Surrogate-model predictions

According to ML-predicted r2SCAN+rVV10, Ta₅Si₃(101) [I4/mcm] grown on Cu(100) [Fm3̄m] has an ideal work of separation of 3.48 J/m². At the ML-predicted r2SCAN+rVV10 level, MnIr(110) [P4/mmm] grown on TaRu(101) [P4/mmm] shows an ideal work of separation of 4.8 J/m². At the ML-predicted r2SCAN+rVV10 level, Nb₃Ge(100) [Pm3̄n] grown on Tm(101̄0) [P6₃/mmc] shows an ideal work of separation of 3.18 J/m². According to ML-predicted r2SCAN+rVV10, TiB₂(0001) [P6/mmm] grown on NbN(101̄0) [P6̄m2] has an ideal work of separation of 5.25 J/m². According to ML-predicted r2SCAN+rVV10, TiTc(100) [Pm3̄m] grown on TaAs₂(201̄) [C2/m] has an ideal work of separation of 3.58 J/m². At the ML-predicted r2SCAN+rVV10 level, Pt₃Ge₂(100) [Pnma] grown on CaWO₄(112) [I4₁/a] (remark: this method failed a lab check: work of separation) shows an ideal work of separation of 0.79 J/m². According to ML-predicted r2SCAN+rVV10, P63/mmc Nb2GaC(0001) on Fm-3m NiSi2(110) has an ideal work of separation of 4.41 J/m². According to ML-predicted r2SCAN+rVV10, Fm-3m MnS(100) on Pnma GeS(001) has an ideal work of separation of 0.48 J/m². According to ML-predicted r2SCAN+rVV10, Ir(110) [Fm3̄m] grown on TiAl₃(101) [I4/mmm] has an ideal work of separation of 5.29 J/m². According to ML-predicted r2SCAN+rVV10, PtGe(011) [Pnma] grown on Nb₅N₆(101̄0) [P6₃/mcm] has an ideal work of separation of 2.58 J/m². At the ML-predicted r2SCAN+rVV10 level, HfZrO₄(001) [P1̄] [baddeleyite (001)] grown on InF₃(101̄4) [R3̄c] shows an ideal work of separation of 1.89 J/m². At the ML-predicted r2SCAN+rVV10 level, YSi(010) [Cmcm] grown on Ca₂Ta₂O₇(100) [Fd3̄m] (remark: this method failed a lab check: work of separation) shows an ideal work of separation of 1.15 J/m². According to ML-predicted r2SCAN+rVV10, Ta₃AlC₂(0001) [P6₃/mmc] grown on Dy(101̄0) [P6₃/mmc] has an ideal work of separation of 3.27 J/m². At the ML-predicted r2SCAN+rVV10 level, BaSiO₃(001) [P2₁2₁2₁] grown on Al₄CO₄(010) [Cmc2₁] shows an ideal work of separation of 0.99 J/m². According to ML-predicted r2SCAN+rVV10, MgGeN₂(100) [Pna2₁] grown on Ca₂GeO₄(100) [Pnma] has an ideal work of separation of 1.86 J/m². According to ML-predicted r2SCAN+rVV10, P63/mmc Co(0001) on Cmcm Ca3VN3(010) (remark: this method failed a lab check: work of separation) has an ideal work of separation of 1.31 J/m². At the ML-predicted r2SCAN+rVV10 level, Mg(0001) [P6₃/mmc] grown on Ba₃SnO(110) [Pm3̄m] shows an ideal work of separation of 0.67 J/m². According to ML-predicted r2SCAN+rVV10, Cmcm ZrSi2(010) on Fm-3m Au(100) has an ideal work of separation of 2.95 J/m². At the ML-predicted r2SCAN+rVV10 level, Tb₂O₂Te(103) [I4/mmm] grown on KH(110) [Fm3̄m] shows an ideal work of separation of 0.64 J/m². According to ML-predicted r2SCAN+rVV10, LaAsTe(100) [Pnma] grown on Bi₂Se₃(0001) [R3̄m] has an ideal work of separation of 0.54 J/m². At the ML-predicted r2SCAN+rVV10 level, NbTe₄(100) [P4/mcc] grown on MoO₂(010) [P2₁/c] shows an ideal work of separation of 0.41 J/m². According to ML-predicted r2SCAN+rVV10, Co(0001) [P6₃/mmc] grown on LuTaO₄(010) [P2/c] (remark: this method failed a lab check: work of separation) has an ideal work of separation of 0.81 J/m². At the ML-predicted r2SCAN+rVV10 level, P63/mmc AuSn(10-10) on R-3m PdCoO2(01-15) shows an ideal work of separation of 2.11 J/m². According to ML-predicted r2SCAN+rVV10, VB₂(101̄2) [P6/mmm] grown on PtSi(101) [Pnma] has an ideal work of separation of 3.19 J/m².